According to ML-DFT-r2SCAN, a W₂B/GaSb (110) stack has an interface energy of 1.89 J/m².
At the ML-r2SCAN+rVV10 level, monoclinic Tl₂Sc₂PaS₆ (C2/m) shows a formation energy of -1.67 eV per atom.
At the ML-DFT-r2SCAN level, the Sn–Pd antisite pair in orthorhombic ScPdSn (Pnma) (charge: 0) shows an energy to exchange two nearby atoms of 1.53 eV.
At the ML-r2SCAN+rVV10 level, P63/mmc Mg(0001) on P2/c ZnWO4(010) (remark: this method failed a lab check) shows a work of separation of 0.91 J/m².
According to ML-DFT-r2SCAN, tetragonal ordered Hf₀.₇₅Ti₀.₂₅SiO₄ (P4̄m2) has a shear modulus of 112 GPa.
According to ML-DFT-HSE06, rhombohedral ZnPtSn₂O₆ (R3) has an estimated band gap of 1.49 eV.
According to ML-DFT-r2SCAN, tetragonal Li₂Fe₂OSe₂ (I4/mmm) (at 300 K) has an isotopically pure lattice thermal conductivity of 3.4 W/(m K).
At the ML-r2SCAN with hybrid band edges level, the interface between a-Al₀.₆Pr₀.₄O₁.₅ and ML MoS₂ (remark: a learned potential made the glass; this method failed a lab check; 4f levels left out) shows an electron barrier of 3.18 eV.